Values estimated by a neural network for materials that may not exist (not first-principles results)

When v_Ca migration in CaGeO3 (C2/c) (ion charge: 2, path: the easiest) is calculated with ML-r²SCAN on a learned potential's paths, the activation energy for migration is 1.46 eV.
When v_Os migration in WOs3Fe15Ta3Sc2 (P-1) (path: the easiest) is calculated with ML-r²SCAN on a learned potential's paths, the activation energy for migration is 2.70 eV.
We ran ML-r²SCAN on a learned potential's paths on interstitial O diffusion in BaMgO2 (P4/mmm) (path: the easiest) and found that its activation energy for migration is 0.91 eV.
We ran ML-r²SCAN on a learned potential's paths on Ca migration by the interstitial mechanism in Ca2ZrRu2 (I4/mmm) (path: the easiest) and found that its activation energy for migration is 0.34 eV.
When v_Cd migration in CdAt2 (R-3m) (ion charge: 2, path: the easiest) is calculated with ML-r²SCAN+U+rVV10 on a learned potential's paths, the activation energy for migration is 0.81 eV.
When interstitial Sc diffusion in Sc21Mg8SiGe7C3N40 (P-4) (ion charge: 2, path: the easiest) is calculated with ML-HSE06 on a learned potential's paths, the activation energy for migration is 1.86 eV.
When v_Mg migration in MgGe2O5 (C2/c) (ion charge: 2, path: the easiest) is calculated with ML-HSE06 on a learned potential's paths, the activation energy for migration is 2.70 eV.
We ran ML-r²SCAN on a learned potential's paths on Va_V migration in VTa3B8 (Fmmm) (path: the easiest) and found that its activation energy for migration is 4.01 eV.
We ran ML-r²SCAN on a learned potential's paths on v_Ce migration in Pa3CeC4 (P4/mmm) (path: the easiest) and found that its activation energy for migration is 1.96 eV.
We ran ML-r²SCAN on a learned potential's paths on v_Mn migration in MnNGe (P4/nmm) (path: the easiest) and found that its activation energy for migration is 1.17 eV.
We ran ML-r²SCAN on a learned potential's paths on v_Ga migration in Ga6La (Cmcm) (path: the easiest) and found that its activation energy for migration is 0.23 eV.
When interstitial C diffusion in In2Th3C (Cmmm) (path: the easiest) is calculated with ML-r²SCAN on a learned potential's paths, the activation energy for migration is 0.78 eV.
When v_Ga migration in Ga2Se3 (R-3m) (ion charge: 3, path: the easiest) is calculated with ML-r²SCAN+rVV10 on a learned potential's paths, the activation energy for migration is 0.76 eV.
When Pd migration by the vacancy mechanism in In4Sb3Pd26Au2 (P21/m) (path: the easiest) is calculated with ML-r²SCAN on a learned potential's paths, the activation energy for migration is 0.93 eV.
We ran ML-r²SCAN on a learned potential's paths on interstitial Al diffusion in Al2Mo (P6_222) (path: the easiest) and found that its activation energy for migration is 0.49 eV.
We ran ML-HSE06 on a learned potential's paths on v_N migration in C10H7N3S2 (P2_1/m) (ion charge: 1, path: the easiest) and found that its activation energy for migration is 0.99 eV.